## film of K$_{2}$Se(110) on SrTiO$_{3}$(100), fit 4
ML-r²SCAN+rVV10 with HSE06 band edges results
valence band offset of the film with respect to the substrate: 1.72 eV

## film of hexagonal MoS$_{2}$(0001) on Ca$_{2}$Ta$_{2}$O$_{7}$(110), fit 2
ML-r²SCAN+rVV10 with HSE06 band edges results
valence band offset of the film with respect to the substrate: 0.15 eV

## film of Ba$_{2}$ZnN$_{2}$(001) on Si(100), fit 2
ML-r²SCAN+rVV10 with HSE06 band edges results
valence band offset of the film with respect to the substrate: 0.18 eV

## film of Na$_{3}$AgO$_{2}$(110) on Si(110)
ML-r²SCAN+rVV10 with HSE06 band edges results
valence band offset of the film with respect to the substrate: -0.95 eV

## film of Zn$_{3}$Mo$_{2}$O$_{9}$(001) on WSe$_{2}$(0001)
ML-r²SCAN+rVV10 with HSE06 band edges results
valence band offset of the film with respect to the substrate: -2.06 eV

## film of AlN(11$\bar{2}$0) on LuNbO$_{4}$(010)
ML-r²SCAN+rVV10 with HSE06 band edges results
valence band offset of the film with respect to the substrate: 1.38 eV

## F-43m ZnS(110) on Fm-3m ZrO2(111)
ML-r²SCAN+rVV10 with HSE06 band edges results
valence band offset of the film with respect to the substrate: 1.67 eV

## film of Cs$_{2}$TeCl$_{6}$(110) on cubic HfO$_{2}$(110), fit 2
ML-r²SCAN+rVV10 with HSE06 band edges results
valence band offset of the film with respect to the substrate: -0.24 eV

## film of Ca$_{2}$GeO$_{4}$(010) on rhombohedral MoS$_{2}$(0001)
ML-r²SCAN+rVV10 with HSE06 band edges results
valence band offset of the film with respect to the substrate: -1.17 eV

## film of ZnGeN$_{2}$(100) on Ag$_{3}$PSe$_{4}$(010)
ML-r²SCAN+rVV10 with HSE06 band edges results
valence band offset of the film with respect to the substrate: -1.07 eV

## film of ZrSe$_{2}$(0001) on WSe$_{2}$(0001)
ML-r²SCAN+rVV10 with HSE06 band edges results
valence band offset of the film with respect to the substrate: -0.56 eV

## film of Bi$_{4}$Ge$_{3}$O$_{12}$(110) on NiO(100)
ML-r²SCAN+rVV10 with HSE06 band edges results
valence band offset of the film with respect to the substrate: -1.00 eV